amorphous Si58Hf33Ba9 oxynitride with 66% N
functional: ML-r2SCAN+rVV10
remark: a learned potential made the glass
density: 5.60 g/cm³

Zn$_{23.2}$In$_{14.3}$Ga$_{7.1}$O$_{55.4}$ glass
functional: ML-r2SCAN+rVV10
remark: a learned potential made the glass
density: 6.01 g/cm³

cobalt-yttrium-silicon-boron glass (51 at.% Co, 16 at.% Y, 14 at.% Si and 19 at.% B)
functional: ML-r2SCAN
remark: a learned potential made the glass
density: 6.53 g/cm³

amorphous Ni23Hf42P35
functional: ML-r2SCAN
remark: a learned potential made the glass
density: 10.51 g/cm³

Hf$_{25.5}$Si$_{3.7}$Lu$_{3}$Ta$_{1.3}$O$_{66.4}$ glass
functional: ML-r2SCAN+rVV10
remark: a learned potential made the glass
density: 8.64 g/cm³

amorphous Hf47B44Zr9 oxide
functional: ML-r2SCAN+rVV10
remark: a learned potential made the glass
density: 6.31 g/cm³

germanium-silicon-arsenic-tellurium glass (16 at.% Ge, 22 at.% Si, 24 at.% As and 38 at.% Te)
functional: ML-r2SCAN+rVV10
remark: a learned potential made the glass
density: 4.66 g/cm³

B$_{32.7}$Sc$_{12.7}$O$_{27.3}$N$_{27.3}$ glass
functional: ML-r2SCAN+rVV10
remark: a learned potential made the glass
density: 2.66 g/cm³

germanium-silicon glass (79 at.% Ge and 21 at.% Si)
functional: ML-r2SCAN
remark: a learned potential made the glass
density: 4.99 g/cm³

cobalt-titanium glass (65 at.% Co and 35 at.% Ti)
functional: ML-r2SCAN
remark: a learned potential made the glass
density: 7.25 g/cm³

Zr$_{24.2}$La$_{6.9}$Ti$_{5.1}$O$_{53.6}$N$_{10.2}$ glass
functional: ML-r2SCAN+rVV10
remark: a learned potential made the glass
density: 5.50 g/cm³

arsenic-tellurium-selenium glass (8 at.% As, 21 at.% Te and 71 at.% Se)
functional: ML-r2SCAN+rVV10
remark: a learned potential made the glass
density: 4.65 g/cm³

antimony-selenium-sulfur glass (6 at.% Sb, 50 at.% Se and 44 at.% S)
functional: ML-r2SCAN+rVV10
remark: a learned potential made the glass
density: 3.43 g/cm³

Hf$_{20.3}$Ta$_{6.5}$Zr$_{5.5}$O$_{67.7}$ glass
functional: ML-r2SCAN+rVV10
remark: a learned potential made the glass
density: 8.55 g/cm³

amorphous Se49Si22Al22Y7 oxide
functional: ML-r2SCAN+rVV10
remark: a learned potential made the glass
density: 3.55 g/cm³

amorphous Co48Ni30Zr17Al5
functional: ML-r2SCAN
remark: a learned potential made the glass
density: 8.15 g/cm³

Nb$_{30.3}$Si$_{3.4}$O$_{33.8}$N$_{32.5}$ glass
functional: ML-r2SCAN+rVV10
remark: a learned potential made the glass
density: 4.83 g/cm³

Hf$_{15}$Ta$_{9.3}$Al$_{9}$O$_{66.7}$ glass
functional: ML-r2SCAN+rVV10
remark: a learned potential made the glass
density: 7.69 g/cm³

scandium-antimony-selenium glass (34 at.% Sc, 11 at.% Sb and 55 at.% Se)
functional: ML-r2SCAN+rVV10
remark: a learned potential made the glass
density: 4.59 g/cm³

amorphous Sn84Ga10As6 oxide
functional: ML-r2SCAN+rVV10
remark: a learned potential made the glass
density: 6.35 g/cm³

P$_{26.7}$Nb$_{3.3}$Zr$_{3}$O$_{38.9}$N$_{28.1}$ glass
functional: ML-r2SCAN+rVV10
remark: a learned potential made the glass
density: 3.30 g/cm³

germanium-antimony-selenium-sulfur glass (5 at.% Ge, 27 at.% Sb, 15 at.% Se and 53 at.% S)
functional: ML-r2SCAN+rVV10
remark: a learned potential made the glass
density: 3.91 g/cm³

molybdenum-iron glass (59 at.% Mo and 41 at.% Fe)
functional: ML-r2SCAN
remark: a learned potential made the glass
density: 9.28 g/cm³

Ta$_{18.4}$Li$_{10.3}$Ti$_{6.7}$O$_{64.6}$ glass
functional: ML-r2SCAN+rVV10
remark: a learned potential made the glass
density: 6.28 g/cm³